Estimates from a network trained on simulations for materials that may not exist.

With ML-r2SCAN+rVV10, we obtain for CoPt(001) on a 6H SiC(10-10) substrate (remark: this method failed a lab check) an interfacial work of separation of 4.09 J/m2. With ML-r2SCAN+rVV10, we obtain for Pmmn CuTe(001) on I4/mmm Sr4As2O(001) (remark: this method failed a lab check) an interfacial work of separation of 0.52 J/m2. With ML-r2SCAN+rVV10, we obtain for P-3m1 BaMg2P2(0001) on I-4 ZnIn2Te4(100) (remark: this method failed a lab check) an interfacial work of separation of 0.31 J/m2. With ML-r2SCAN+rVV10, we obtain for PtSb(10-11) on a BaSnO3(100) substrate (remark: this method failed a lab check) an interfacial work of separation of 1.40 J/m2. With ML-r2SCAN+rVV10, we obtain for Pt2B(0001) on an AlSb(110) substrate (remark: this method failed a lab check) an interfacial work of separation of 2.34 J/m2. With ML-r2SCAN+rVV10, we obtain for PtTe2(0001) on a TaGe2(0001) substrate (remark: this method failed a lab check) an interfacial work of separation of 1.24 J/m2. With ML-r2SCAN+rVV10, we obtain for CoGa(110) on a SnO2(101) substrate (remark: this method failed a lab check) an interfacial work of separation of 1.82 J/m2. With ML-r2SCAN+rVV10, we obtain for tetragonal MoO2(100) on a Ba2ZrS4(001) substrate (remark: this method failed a lab check) an interfacial work of separation of 0.64 J/m2. With ML-r2SCAN+rVV10, we obtain for TaSb2(10-1) on a TaAs(101) substrate, lattice match 4 (remark: this method failed a lab check) an interfacial work of separation of 1.44 J/m2. Calculations on ZrGe2(021) on a SrY2O4(100) substrate with ML-r2SCAN+rVV10 (remark: this method failed a lab check) yield an interfacial work of separation of 0.87 J/m2. With ML-r2SCAN+rVV10, we obtain for Fd-3m Ge(111) on Imma Zn2SnO4(010) [spinel (110)] (remark: this method failed a lab check) an interfacial work of separation of 2.09 J/m2. With ML-r2SCAN+rVV10, we obtain for LiBr(100) on a Mg2NF(001) substrate (remark: this method failed a lab check) an interfacial work of separation of 0.57 J/m2. Calculations on In(110) on a 6H SiC(0001)B substrate with ML-r2SCAN+rVV10 (remark: this method failed a lab check) yield an interfacial work of separation of 2.51 J/m2. Calculations on TiSi2(021) [Cmcm] on a CuAlS2(110) substrate with ML-r2SCAN+rVV10 (remark: this method failed a lab check) yield an interfacial work of separation of 0.96 J/m2. With ML-r2SCAN+rVV10, we obtain for KMnF3(110) on an InF3(01-12) substrate (remark: this method failed a lab check) an interfacial work of separation of 1.32 J/m2. With ML-r2SCAN+rVV10, we obtain for Ibam Ba2ZnBi2(010) on R3m InSe(0001) (remark: this method failed a lab check) an interfacial work of separation of 0.38 J/m2.